A fitted model's guesses for possibly hypothetical materials (not first-principles results):

Li2PdP2O7 [C2/c]; ML-r2SCAN shifted to the HSE06 gap; V-number: 39.1
NaLaScCuO6 [C2/m]; ML-r2SCAN shifted to the HSE06 gap; V-number: 5.38
Ba4Ta2O9 [P-1]; ML-r2SCAN shifted to the HSE06 gap; V-number: 38.1
Cs2Li2TeS [P4mm]; ML-r2SCAN+rVV10 shifted to the HSE06 gap; V-number: 13.7
BiErZrO5 [C2/c]; ML-r2SCAN shifted to the HSE06 gap + SOC; V-number: 16.7
LiKHfO3 [C2/c]; ML-r2SCAN shifted to the HSE06 gap; V-number: 46.6
CsGa3Te2SO2 [P1]; ML-r2SCAN+rVV10 shifted to the HSE06 gap; V-number: 10.8
KHS3 [P2_1]; ML-r2SCAN shifted to the HSE06 gap; V-number: 11.5
KBiZnS3 [Cmcm]; ML-r2SCAN+rVV10 shifted to the HSE06 gap; V-number: 7.4
RbBa3NpO6 [R-3c]; ML-r2SCAN shifted to the HSE06 gap; V-number: 34.6
CuBFeF6 [P-31c]; ML-r2SCAN+U shifted to the HSE06 gap; V-number: 34.7
TlEuP4O12 [P21]; ML-r2SCAN shifted to the HSE06 gap; V-number: 17.7
ordered Zn0.5Cd0.5S [Cm]; ML-r2SCAN+rVV10 shifted to the HSE06 gap; V-number: 13.7
cadmium diarsenate (Cd2As2O7) [P-1]; ML-r2SCAN shifted to the HSE06 gap; V-number: 36.7
Ca2NiTeO6 [Fm-3m]; ML-r2SCAN+U shifted to the HSE06 gap; V-number: 36.9
C10H10Cl2N2Te2Zn [C2/c]; ML-r2SCAN+rVV10 shifted to the HSE06 gap; V-number: 10.6
Na3SrCaTaO6 [P-1]; ML-r2SCAN shifted to the HSE06 gap; V-number: 38.3
Fr2CeCoO4 [I-4]; ML-r2SCAN+U shifted to the HSE06 gap; V-number: 13.7
C10H12N2O2S [P-1]; ML-r2SCAN+rVV10 shifted to the HSE06 gap; V-number: 21.7
Na3PtIn3O8 [C2/m]; ML-r2SCAN shifted to the HSE06 gap; V-number: 26.6
TlCdTaS4 [P2_1/m]; ML-r2SCAN+rVV10 shifted to the HSE06 gap; V-number: 10.7
PaCrV(PO4)2F2 [P1]; ML-r2SCAN+U shifted to the HSE06 gap; V-number: 15.3
GaSi31O64 [C2]; ML-r2SCAN shifted to the HSE06 gap; V-number: 26.2
MnSn3S8 [P4/mmm]; ML-r2SCAN shifted to the HSE06 gap; V-number: 8.4